A fitted model's guesses for real and hypothetical materials (not simulated directly):

Task: estimate the ML-r2SCAN with HSE06's shift result for a-HfScO$_{x}$N$_{y}$ (Hf:Sc = 83:17, O:N = 53:47) (remark: a learned potential made the glass; this method failed a lab check).
Answer: n(633 nm) 2.46

Task: estimate the ML-r2SCAN with HSE06's shift result for amorphous In39Zn30Hf27Sn4 oxide (remark: a learned potential made the glass; this method failed a lab check).
Answer: n(633 nm) 2.07

Task: estimate the ML-r2SCAN with HSE06's shift result for a-Ga$_{0.46}$Si$_{0.41}$La$_{0.13}$O$_{1.705}$ (remark: a learned potential made the glass; this method failed a lab check).
Answer: n(633 nm) 1.71

Q: What does ML-r2SCAN with HSE06's shift give for a-Hf$_{0.6}$Si$_{0.21}$La$_{0.19}$O$_{1.905}$ (remark: a learned potential made the glass; this method failed a lab check)?
A: The n(633 nm) is 1.96.

Q: What does ML-r2SCAN with HSE06's shift give for a-SiLaBaBO$_{x}$N$_{y}$ (Si:La:Ba:B = 34:28:19:19, O:N = 82:18) (remark: a learned potential made the glass; this method failed a lab check)?
A: The n(633 nm) is 1.84.

Task: estimate the ML-r2SCAN with HSE06's shift result for a-Al$_{0.79}$P$_{0.1}$Si$_{0.11}$O$_{1.655}$ (remark: a learned potential made the glass; this method failed a lab check).
Answer: n(633 nm) 1.63

Q: What does ML-r2SCAN with HSE06's shift give for a-Si$_{0.76}$B$_{0.13}$Hf$_{0.11}$O$_{1.935}$ (remark: a learned potential made the glass; this method failed a lab check)?
A: The n(633 nm) is 1.52.

Task: estimate the ML-r2SCAN with HSE06's shift result for a-In$_{0.91}$Hf$_{0.09}$O$_{1.545}$ (remark: a learned potential made the glass; this method failed a lab check).
Answer: n(633 nm) 2.13

Task: estimate the ML-r2SCAN with HSE06's shift result for a-Sc$_{0.6}$Ta$_{0.4}$O$_{1.9}$ (remark: a learned potential made the glass; this method failed a lab check).
Answer: n(633 nm) 2.12

Task: estimate the ML-r2SCAN with HSE06's shift result for amorphous Cr51Si44P5 at 2.400 g/cm³ (remark: a learned potential made the glass; this method failed a lab check).
Answer: n(633 nm) 2.7

Q: What does ML-r2SCAN with HSE06's shift give for a-Al$_{0.43}$Hf$_{0.4}$Si$_{0.17}$O$_{1.785}$ (remark: a learned potential made the glass; this method failed a lab check)?
A: The n(633 nm) is 1.83.

Task: estimate the ML-r2SCAN with HSE06's shift result for amorphous Si75Ta21Li4 oxide (remark: a learned potential made the glass; this method failed a lab check).
Answer: n(633 nm) 1.60

Q: What does ML-r2SCAN with HSE06's shift give for a-Zn$_{0.55}$Ga$_{0.24}$Sn$_{0.21}$O$_{1.33}$ (remark: a learned potential made the glass; this method failed a lab check)?
A: The n(633 nm) is 2.02.

Task: estimate the ML-r2SCAN with HSE06's shift result for a-W$_{0.89}$Ba$_{0.11}$O$_{2.78}$ (remark: a learned potential made the glass; this method failed a lab check).
Answer: n(633 nm) 1.88

Task: estimate the ML-r2SCAN with HSE06's shift result for a-Ta$_{0.89}$Ti$_{0.11}$O$_{2.445}$ (remark: a learned potential made the glass; this method failed a lab check).
Answer: n(633 nm) 2.13

Q: What does ML-r2SCAN with HSE06's shift give for a-Zn$_{0.82}$Mg$_{0.12}$Ga$_{0.06}$O$_{1.03}$ (remark: a learned potential made the glass; this method failed a lab check)?
A: The n(633 nm) is 2.01.

Task: estimate the ML-r2SCAN with HSE06's shift result for amorphous Ga75Si25 oxide (remark: a learned potential made the glass; this method failed a lab check).
Answer: n(633 nm) 1.76

Task: estimate the ML-r2SCAN with HSE06's shift result for amorphous Si95Zr5 oxynitride with 42% N (remark: a learned potential made the glass; this method failed a lab check).
Answer: n(633 nm) 1.76

Task: estimate the ML-r2SCAN with HSE06's shift result for amorphous Ga30Zn27Al22In21 oxide (remark: a learned potential made the glass; this method failed a lab check).
Answer: n(633 nm) 1.90

Task: estimate the ML-r2SCAN with HSE06's shift result for a-Zr$_{0.5}$Hf$_{0.42}$Ta$_{0.08}$O$_{2.04}$ (remark: a learned potential made the glass; this method failed a lab check).
Answer: n(633 nm) 2.15

Q: What does ML-r2SCAN with HSE06's shift give for a-Hf$_{0.49}$Al$_{0.37}$Zr$_{0.07}$Ti$_{0.07}$O$_{1.815}$ (remark: a learned potential made the glass; this method failed a lab check)?
A: The n(633 nm) is 1.99.

Task: estimate the ML-r2SCAN with HSE06's shift result for a-B$_{2}$O$_{3}$ (remark: a learned potential made the glass; this method failed a lab check).
Answer: n(633 nm) 1.48

Q: What does ML-r2SCAN with HSE06's shift give for a-AlMgO$_{x}$N$_{y}$ (Al:Mg = 70:30, O:N = 90:10) (remark: a learned potential made the glass; this method failed a lab check)?
A: The n(633 nm) is 1.71.

Q: What does ML-r2SCAN with HSE06's shift give for a-Nb$_{0.63}$Hf$_{0.37}$O$_{2.315}$ (remark: a learned potential made the glass; this method failed a lab check)?
A: The n(633 nm) is 2.13.